Estimated by a model fitted to DFT

HfO2 [Pca21], complex of W at a Hf site and a vacancy on the O site; surrogate HSE06 (remark: shallow levels aren't counted); -3/-4 level, VBM-referenced: 5.22 eV
4H-silicon carbide, vanadium in an interstitial position complexed with Ti incorporated on the Si sublattice; ML-HSE06 hybrid DFT (remark: shallow levels aren't counted); Ec − ε(+3/+2): 2.61 eV